Crystal  Symmetry  System  Functional  Result
orthorhombic BiSbSe  Pca2$_{1}$  -  ML-HSE06  reflectance below the gap 0.41
hexagonal K$_{5}$Sn$_{3}$As$_{2}$H$_{3}$  P$\bar{6}$2c  -  ML-HSE06  estimated least direct gap 1.3 eV
hexagonal Mg$_{2}$RhGa$_{3}$  P6$_{3}$/mmc  -  ML-r2SCAN  absorption of a small sphere in water (700 to 1350 nm) 5.8 μm²/μm³
orthorhombic NaAu$_{2}$Tm$_{3}$O$_{6}$  Cmcm  -  ML-HSE06  volume 15 Å³/atom
monoclinic Li$_{3}$BI$_{6}$  C2/m  -  ML-r2SCAN  volume 33 Å³/atom
tetragonal HgBeS$_{2}$  I$\bar{4}$2d  -  ML-r²SCAN and r²SCAN+rVV10  reflectance below the gap 0.20
tetragonal Co$_{8}$Al  I4/mmm  -  ML-r2SCAN  log moment slope with log volume 0.5
BaCaBi2O5  P21/c  -  ML-r2SCAN  electron polaron mass 1.2 m_e
CaYTe2  R-3m  -  ML-r²SCAN+rVV10  elastic constant (C11) 89 GPa
orthorhombic CdTm$_{2}$S$_{4}$  Pnma  -  ML-r2SCAN  hole polaron binding 71 meV
cubic Th$_{3}$P$_{4}$ (thorium(IV) phosphide)  I$\bar{4}$3d  300 K  ML-r2SCAN  median speed (heat carriers) 2.3 km/s
Na3Ag2PbBr9  P-3m1  -  ML-r²SCAN+rVV10  resistivity times mean free path 52 ×10⁻¹⁶ Ω m²